ML-DFT (r2SCAN) predicts that Ca2Y2Hf2ScAl5O18 (space group I41/acd) (temperature: 300) has a direction-averaged phonon thermal conductivity of the isotopically pure crystal at 300 K from the Boltzmann transport equation with r2SCAN of 2.9 W m-1 K-1.